Output of a DFT surrogate for real and hypothetical materials:

crystal, symmetry, method, remark, result
Cs4Na4MgZnCl12, Cm, ML-r2SCANh, -, predicted band gap E_g 5.62 eV
Cu5Zn, R32, ML-r²SCAN, -, incompressibility 154 GPa
a-Al0.42Si0.31Y0.27Ox, -, ML-r²SCAN, a learned potential made the glass, per-atom formation energy -3.26 eV/atom
Tl2H2S7, C2/c, ML-HSE06, -, predicted band gap E_g 2.41 eV